Predictions of a model fitted to DFT:

We ran ML-r2SCAN meta-GGA on Y<sub>4</sub>ZrTiO<sub>10</sub> (No. 62) (temp. 300 K) and found that its percentage contribution of four-phonon processes to the scattering of heat-carrying phonons is 4.23.
We ran ML-GW (G0W0 from r2SCAN) on Ba<sub>6</sub>Ca<sub>2</sub>Mo<sub>2</sub>As<sub>2</sub>O<sub>19</sub> (No. 12) and found that its estimated direct band gap with SOC is 4.46 eV.
We ran ML-r2SCAN meta-GGA on Ca4PrO(BO3)3 (Cm) and found that its c-axis electron effective mass is 0.62 m0.
We ran ML-r2SCAN+rVV10 on Na4Zr2I3Br9 (Fm-3m) and found that its zero-point energy is 20.3 meV/atom.
When Zn3NF3 (Pm-3m) is calculated with ML-r2SCAN shifted to the HSE06 gap, the threshold energy for direct absorption of 1 per micrometer is 4.86 eV.
We ran ML-r2SCAN meta-GGA on Cu<sub>3</sub>Pt<sub>2</sub>Ga (No. 8) and found that its modulus of hydrostatic compression is 187 GPa.
When CaMnTi<sub>2</sub>O<sub>6</sub> (No. 146) is calculated with ML-r2SCAN+U, the cell volume per atom is 11.4 Å3/atom.
We ran ML-r2SCAN meta-GGA on Cu<sub>2</sub>SnO<sub>3</sub> (No. 44) and found that its imaginary part of the interband dielectric function at 1.25 eV is 5.63.